{"compound": "amorphous Ta53As28Mg19 oxide", "method": "ML-HSE", "remark": "a learned potential made the glass", "predicted gap with tail states [eV]": 4.68}
{"compound": "glassy As–Se–S (42 at.% As, 6 at.% Se and 52 at.% S)", "method": "ML-HSE", "remark": "a learned potential made the glass", "predicted energy gap excluding band tails [eV]": 2.57}
{"compound": "glassy Mg0.56La0.27Ta0.12Si0.05Ox", "method": "ML-r²SCAN", "remark": "a learned potential made the glass", "predicted gap with tail states [eV]": 3.95}
{"compound": "glassy Si0.48Mg0.42Ti0.1Ox", "method": "ML-HSE", "remark": "a learned potential made the glass", "predicted gap with tail states [eV]": 4.56}
{"compound": "glassy aluminum scandium oxide (Sc/(Al+Sc) = 0.19)", "method": "ML-HSE", "remark": "a learned potential made the glass", "predicted gap with tail states [eV]": 5.33}
{"compound": "glassy As–Sb–S (35 at.% As, 16 at.% Sb and 49 at.% S)", "method": "ML-HSE", "remark": "a learned potential made the glass", "predicted energy gap excluding band tails [eV]": 2.27}
{"compound": "glassy Ga–Sb–Te–Se (33 at.% Ga, 15 at.% Sb, 18 at.% Te and 34 at.% Se)", "method": "ML-HSE", "remark": "a learned potential made the glass", "predicted energy gap excluding band tails [eV]": 1.95}
{"compound": "amorphous Ge oxynitride with 28% N", "method": "ML-HSE", "remark": "a learned potential made the glass", "predicted gap with tail states [eV]": 3.42}